| compound | space group | functional | modulus of rigidity (G) [GPa] |
|---|---|---|---|
| intermetallic Ba3Mg14Zn4Bi2 | P6_3/m | ML-r²SCAN | 20.2 |
| C17H10BrNO3 | P-1 | ML-r2SCAN+rVV10 | 5.5 |
| TaB2 | I4/mmm | ML-r²SCAN | 187 |
| BaGa2As2O7 | Pnma | ML-r²SCAN | 22.4 |
| yttrium scandium nitride YScN2 | R-3 | ML-r²SCAN | 135 |
| hafnium zirconium selenide HfZr3Se | C2/m | ML-r²SCAN | 46.7 |
| Sc2Pd2Ir | P4/mbm | ML-r²SCAN | 46.6 |
| TaAg4Te3HS2 | R3m | ML-r2SCAN+rVV10 | 9.1 |
| intermetallic CaY4Zn5 | P4/mmm | ML-r²SCAN | 36.3 |
| Sr3HfMgCdTe5S2 | Pca2_1 | ML-r2SCAN+rVV10 | 19.7 |
| MgZr4Pt4Au2Pb4Nb | I-4 | ML-r2SCAN+rVV10 | 47.4 |
| intermetallic Ba2Mg5Ag4 | Fmmm | ML-r²SCAN | 14.1 |
| C15H12AgF3N4O3S | P-1 | ML-r2SCAN+rVV10 | 6.0 |
| intermetallic Re3Ni | P6_3/mmc | ML-r2SCAN+rVV10 | 188 |
| lanthanum nickel germanide La5Ni2Ge | I4/mcm | ML-r²SCAN | 12.7 |
| titanium niobium oxide Ti2NbO5 | P-1 | ML-r2SCAN+U | 80 |
| Mg2Cd2Te3Se | C2 | ML-r2SCAN+rVV10 | 13.9 |
| barium palladium germanide Ba2Pd2Ge | C2/m | ML-r²SCAN | 12.7 |
| intermetallic Y3Cu2Ga9 | Immm | ML-r²SCAN | 53 |
| intermetallic Y2Co2Al | Immm | ML-r²SCAN | 33.8 |
| aluminum cobalt silver fluoride AlCo2Ag3F12 | P-1 | ML-r²SCAN | 20.5 |
| Ba5Al4TeSe10 | Pbca | ML-r²SCAN | 18.1 |
| potassium sodium cadmium oxide KNaCdO2 | P1 | ML-r²SCAN | 18.5 |
| FrNiF3 | R-3m | ML-r2SCAN+U | 25.0 |